We used a machine-learned model to estimate what the named method would give for every value below; these are not calculations or measurements. Some random noise has been added.

Checked the ML-predicted HSE06 complex binding energy for neutral pair from neutral constituents (positive = bound) for the Ca-Hf pair (Ca_Ge–Hf_Ge) in zinc-blende Si0.5Ge0.5 (alloy with ordered site occupancy) and got 0.7 eV.
ML-predicted r²SCAN | Zn substituting for Si at the In/Si(110) interface (remark: an idealized interface) | bulk-to-interface segregation energy | -1.0 eV
According to ML-predicted r²SCAN, the interfacial dopant segregation energy for the Pt_i defect at the SiGe(110) face beneath a layer of Er$_2$Pt (remark: an idealized interface) equals -2.4 eV.
Modelling Al$_3$Sc(111) bonded to Al-ended Ta$_2$AlC(0001) with 14.1 Al atoms per square nanometre in between (remark: this method has passed no lab check, and failed one on pairs that react) with ML-predicted r2SCAN+rVV10, one finds that the relaxed separation work is about 2.3 J m⁻².
Turning to a vacancy whose nearest neighbours include four Ga in Si with the W_i defect attached, the ML-predicted HSE06 trap binding energy (last interstitial only, all species neutral, positive if trapped) amounts to 1.97 eV.
For Sb on S's site next to Ta on W's site in 2H-WS2 (P63/mmc), the ML-predicted HSE06 binding energy of the complex for neutral pair from neutral constituents (energy released on pairing) is about 0.0 eV.
In ML-predicted r²SCAN, the segregation energy (energy change on moving the dopant from inside the semiconductor to its most stable interface site) associated with an interstitial Ni atom placed at the PdSi (MnP type)-on-Ge(111) interface (remark: an idealized interface) is about -1.5 eV.
The short answer is that the ML-predicted r2SCAN+rVV10 work of separation after relaxation for the interface between Fe(110) and NaCl(110) containing H at 3.0 atoms per nm² (remark: this method failed a lab check: a work of adhesion's change between two substrates) is 0.5 J m⁻².
ML-predicted r²SCAN | a single Mg atom replacing Ge at the junction of MoSi$_2$ and Ge(111) (remark: an idealized interface) | interfacial segregation energy | -1.2 eV
